Formula	Symmetry	Theory	Opaque-surface solar absorptance α_sol [%]
tetragonal Ba3Sr2Al2Rh	P4/mmm	ML-r2SCAN meta-GGA	46.7
tetragonal Mg2Ti3PdSn4	P-4m2	ML-r2SCAN meta-GGA	46.8